ML-r²SCAN gives La4Mg3AlNi3Ag2 (space group I-4m2) a 550 nm reflectance of 59.2 %.
ML-r²SCAN predicts that Sc2Mn5ZnO2 (space group P4/mbm) has a 550 nm reflectance of 48.4 %.
ML-r²SCAN gives orthorhombic La5YErMg (space group Pbcm, no. 57) a 550 nm reflectance of 67.4 %.
ML-r²SCAN gives monoclinic TiHf2N2 (space group C2/c, no. 15) a 550 nm reflectance of 50.7 %.
ML-r²SCAN gives orthorhombic Yb5VPt5Rh (space group Amm2, no. 38) a 550 nm reflectance of 54.7 %.
ML-r²SCAN predicts that Ta26Cr3W3 (space group Amm2) has a 550 nm reflectance of 53.1 %.
ML-r2SCAN+rVV10 predicts that Tl2SnTe5 (space group I4/mcm) has a 550 nm reflectance of 45.1 %.
ML-r²SCAN predicts that orthorhombic UCu4Ni9B6Ir4 (space group Pmm2, no. 25) has a 550 nm reflectance of 56.7 %.
ML-r²SCAN gives monoclinic Ge2Mg3Ni2In (space group Cm, no. 8) a 550 nm reflectance of 50.6 %.
ML-r²SCAN predicts that monoclinic Sr3Ni4Pt2 (space group C2/m, no. 12) has a 550 nm reflectance of 49.0 %.
ML-r²SCAN predicts that rhombohedral Ca4La2Si9Ir4Au3 (space group R3m, no. 160) has a 550 nm reflectance of 43.6 %.
ML-r²SCAN gives orthorhombic BaSrAgGe3 (space group Fmmm, no. 69) a 550 nm reflectance of 43.5 %.
ML-r²SCAN predicts that orthorhombic Mg2Fe3Zn9 (space group Cmcm, no. 63) has a 550 nm reflectance of 59.9 %.
ML-r²SCAN gives orthorhombic Nb4Co12Si3Te7 (space group C2221, no. 20) a 550 nm reflectance of 49.9 %.
ML-r²SCAN predicts that Ba2Pt4Al3Pd (space group P-4m2) has a 550 nm reflectance of 53.7 %.
ML-r²SCAN predicts that MoPd3Pt4 (space group I4/mmm) has a 550 nm reflectance of 72.5 %.
ML-r²SCAN predicts that tetragonal Ta4MnSi (space group P4/mcc, no. 124) has a 550 nm reflectance of 54.7 %.
ML-r²SCAN gives rhombohedral Sr6RhY (space group R-3, no. 148) a 550 nm reflectance of 58.3 %.
ML-r²SCAN gives cubic Cu3CrTe4 (space group P-43m, no. 215) a 550 nm reflectance of 35.2 %.
ML-r²SCAN gives hexagonal BaSr7 (space group P-6m2, no. 187) a 550 nm reflectance of 67.2 %.
ML-r²SCAN gives orthorhombic TiRh3 (space group Pmmn, no. 59) a 550 nm reflectance of 65.1 %.
ML-r²SCAN gives Er2Ge3AsPt4 (space group Pm) a 550 nm reflectance of 46.7 %.
ML-r²SCAN gives tetragonal LaMgAgGe2 (space group I-4m2, no. 119) a 550 nm reflectance of 48.6 %.
ML-r²SCAN predicts that orthorhombic LaPu9Zn2Pd14 (space group Cmmm, no. 65) has a 550 nm reflectance of 50.9 %.